Estimates for ideal, clean interfaces

Crystal & Method & Ideal work of separation [J m⁻²] \\
\hline
cubic ScNi2(111) deposited on cubic Li(100) & surrogate r2SCAN+rVV10 & 2.11 \\
I4/mmm ZrH2(112) on P63/mmc Nb2AlC(10-10) & surrogate r2SCAN+rVV10 & 1.7 \\